Predictions of a model fitted to DFT for materials that may not exist (not first-principles results).

When Al3In6GaAg6O18 (P21/m) is calculated with ML-DFT (r2SCAN), the κL (avg., isotopically pure, 300 K, r2SCAN-BTE) is 9 W m⁻¹ K⁻¹.
When BeB4O6(OH)2 (P21) is calculated with ML-hybrid DFT (HSE06), the estimated Eg is 8.9 eV.
When the AlxGa1−xSb (x = 0.4375)–AlxGa1−xSb (x = 0.75) heterointerface grown on In0.0625Al0.9375Sb(001) is calculated with ML-HSE06 + SOC (remark: this method failed a lab check), the conduction band offset (Al0.75Ga0.25Sb relative to Al0.4375Ga0.5625Sb) is 0.2 eV.
We ran ML-r2SCAN+rVV10 on a film of rhombohedral NaLuS2(0001) on rhombohedral Bi2Se3(0001) (remark: this method failed a lab check) and found that its work of separation per unit area is 0.3 J m-2.
When the β-Al0.75In0.5Ga0.75O3–β-Al0.25In0.25Ga1.5O3 heterointerface grown on β-Al0.25In0.25Ga1.5O3(001) is calculated with an ML model of a dielectric-dependent hybrid + SOC (remark: this method failed a lab check), the valence band offset (β-Al0.75In0.5Ga0.75O3 relative to β-Al0.25In0.25Ga1.5O3) is 0.0 eV.
We ran ML-DFT (r2SCAN) on Co2SbS4 (I41/a) and found that its modulus of rigidity (G) is 33 GPa.
We ran ML-hybrid DFT (HSE06) on MnV8Zn3Cu4O28 (P-1) and found that its static εr is 11.
We ran ML-r2SCAN+rVV10 on Y4BiAsTe2 (P2/m) and found that its free-carrier plasma frequency is 3.7 eV.